Properties predicted by machine learning for real and hypothetical materials

With ML-DFT-r2SCAN, we obtain for Be7In6Si14Ni15 (P-3m1, trigonal) a reflectance (450 nm) of 48.8 %.